Surrogate-model predictions

At the ML-predicted HSE06 level, interstitial Co next to interstitial vanadium (V, which isn't a vacancy) in monoclinic HfO2 (P21/c) shows an association energy for Coᵢ⁻¹ + vanadiumᵢ⁻¹ ⇌ (Coᵢ–vanadiumᵢ)⁻² (positive = bound) of 0.58 eV.